{"compound": "P-4m2 HgCdTe2(001) [zincblende (100)] deposited on P3121 Te(10-10), coincidence cell 2", "method": "ML-r²SCAN+rVV10 with HSE06 band edges", "VBO (HgCdTe2 − Te) [eV]": -0.17}
{"compound": "P-4m2 InGaSb2(100) [zincblende (110)] deposited on P21/m V2O5(001)", "method": "ML-r²SCAN+rVV10 with HSE06 band edges", "VBO (InGaSb2 − V2O5) [eV]": 2.50}
{"compound": "Ibam SiSe2(100) deposited on C2/c ZrMo2O8(001)", "method": "ML-r²SCAN+rVV10 with HSE06 band edges", "VBO (SiSe2 − ZrMo2O8) [eV]": 2.53}
{"compound": "P-3m1 La2O2S(01-11) deposited on C2221 Y3TaO7(110)", "method": "ML-r²SCAN+rVV10 with HSE06 band edges", "VBO (La2O2S − Y3TaO7) [eV]": 0.96}
{"compound": "Pbcm TlF(100) deposited on P2/c YTaO4(001)", "method": "ML-r²SCAN+rVV10 with HSE06 band edges", "VBO (TlF − YTaO4) [eV]": 2.00}
{"compound": "R-3 TiNb3O6(10-11) deposited on Pna21 CdP2(100)", "method": "ML-r²SCAN+rVV10 with HSE06 band edges", "VBO (TiNb3O6 − CdP2) [eV]": -0.16}
{"compound": "P4/nmm LaCuOS(001) deposited on C2/c LaNbO4(010)", "method": "ML-r²SCAN+rVV10 with HSE06 band edges", "VBO (LaCuOS − LaNbO4) [eV]": 3.53}
{"compound": "R-3m RbHoSe2(0001) deposited on I41/amd TbPO4(110)", "method": "ML-r²SCAN+rVV10 with HSE06 band edges", "remark": "4f levels left out", "VBO (RbHoSe2 − TbPO4) [eV]": 6.49}
{"compound": "Pna21 CdP2(010) on Pn-3m Cu2O(111)", "method": "ML-r²SCAN+rVV10 with HSE06 band edges", "VBO (CdP2 − Cu2O) [eV]": 0.21}
{"compound": "R-3m RbHoS2(10-14) deposited on I23 Bi12GeO20(100)", "method": "ML-r²SCAN+rVV10 with HSE06 band edges", "remark": "4f levels left out", "VBO (RbHoS2 − Bi12GeO20) [eV]": 1.13}
{"compound": "I41/a CaWO4(001) deposited on P41212 TeO2(101)", "method": "ML-r²SCAN+rVV10 with HSE06 band edges", "VBO (CaWO4 − TeO2) [eV]": -1.15}
{"compound": "Immm K2PtS2(011) deposited on P42/mbc PdSe(001)", "method": "ML-r²SCAN+rVV10 with HSE06 band edges", "VBO (K2PtS2 − PdSe) [eV]": -0.13}
{"compound": "Cmcm InPO4(011) deposited on Pm-3m KZnF3(100)", "method": "ML-r²SCAN+rVV10 with HSE06 band edges", "VBO (InPO4 − KZnF3) [eV]": 0.27}
{"compound": "P-3m1 La2O3(0001) deposited on P42/ncm AuBr(001)", "method": "ML-r²SCAN+rVV10 with HSE06 band edges", "VBO (La2O3 − AuBr) [eV]": -0.51}
{"compound": "Pnma La2TiO5(001) deposited on I41/a SrZnF4(001)", "method": "ML-r²SCAN+rVV10 with HSE06 band edges", "VBO (La2TiO5 − SrZnF4) [eV]": 2.64}
{"compound": "P63/mmc MoTe2(0001) deposited on I-42d AgAlS2(101)", "method": "ML-r²SCAN+rVV10 with HSE06 band edges", "VBO (MoTe2 − AgAlS2) [eV]": 1.06}
{"compound": "Pnma MoO3(100) deposited on P-4m2 Si3Ge(110) [diamond structure (100)]", "method": "ML-r²SCAN+rVV10 with HSE06 band edges", "VBO (MoO3 − Si3Ge) [eV]": -2.60}
{"compound": "I-42d CdGeAs2(100) deposited on C2/c Nb2O5(001)", "method": "ML-r²SCAN+rVV10 with HSE06 band edges", "VBO (CdGeAs2 − Nb2O5) [eV]": 3.68}
{"compound": "F-43m YPtSb(110) deposited on Pmn21 AgCu2PS4(010)", "method": "ML-r²SCAN+rVV10 with HSE06 band edges", "VBO (YPtSb − AgCu2PS4) [eV]": 1.49}
{"compound": "R-3c GaF3(0001) deposited on Fd-3m Si(111)", "method": "ML-r²SCAN+rVV10 with HSE06 band edges", "VBO (GaF3 − Si) [eV]": -5.91}
{"compound": "I41/a BaMoO4(001) deposited on Pnma GeS(100)", "method": "ML-r²SCAN+rVV10 with HSE06 band edges", "VBO (BaMoO4 − GeS) [eV]": -3.10}
{"compound": "Fm-3m ZrO2(111) on P-4m2 AlGaAs2(100) [zincblende (110)]", "method": "ML-r²SCAN+rVV10 with HSE06 band edges", "VBO (ZrO2 − AlGaAs2) [eV]": -3.43}
{"compound": "Fm-3m MgO(100) deposited on P-3m1 SnS2(0001)", "method": "ML-r²SCAN+rVV10 with HSE06 band edges", "VBO (MgO − SnS2) [eV]": 0.73}
{"compound": "P63/mmc SrCuAs(0001) deposited on Fm-3m BaO(100)", "method": "ML-r²SCAN+rVV10 with HSE06 band edges", "VBO (SrCuAs − BaO) [eV]": 3.07}
{"compound": "I4/mmm SnF4(001) deposited on Fm-3m MgH2(110)", "method": "ML-r²SCAN+rVV10 with HSE06 band edges", "VBO (SnF4 − MgH2) [eV]": -4.58}
{"compound": "P-4m2 InGaSb2(100) [zincblende (110)] deposited on R-3m Sb2Te2Se(0001)", "method": "ML-r²SCAN+rVV10 with HSE06 band edges", "VBO (InGaSb2 − Sb2Te2Se) [eV]": 0.37}
{"compound": "P-3m1 Nd2O2Se(0001) on Pnma LaAsTe(100)", "method": "ML-r²SCAN+rVV10 with HSE06 band edges", "remark": "4f levels left out", "VBO (Nd2O2Se − LaAsTe) [eV]": -1.83}
{"compound": "Ia-3 Sc2O3(110) deposited on P212121 BaGeO3(001)", "method": "ML-r²SCAN+rVV10 with HSE06 band edges", "VBO (Sc2O3 − BaGeO3) [eV]": 1.00}
{"compound": "P-4m2 Ga2AsP(112) [zincblende (110)] on P4/nmm BaHfN2(001)", "method": "ML-r²SCAN+rVV10 with HSE06 band edges", "VBO (Ga2AsP − BaHfN2) [eV]": -0.93}
{"compound": "Pmc21 AlGaN2(100) [wurtzite (11-20)] deposited on P-4m2 CdZnTe2(112) [zincblende (110)]", "method": "ML-r²SCAN+rVV10 with HSE06 band edges", "VBO (AlGaN2 − CdZnTe2) [eV]": -1.62}
{"compound": "P-3m1 La2O3(01-11) on Pna21 MgSiN2(100)", "method": "ML-r²SCAN+rVV10 with HSE06 band edges", "VBO (La2O3 − MgSiN2) [eV]": -1.03}
{"compound": "R-3m TlBiS2(10-14) deposited on Immm RbO(001), coincidence cell 2", "method": "ML-r²SCAN+rVV10 with HSE06 band edges", "VBO (TlBiS2 − RbO) [eV]": -0.22}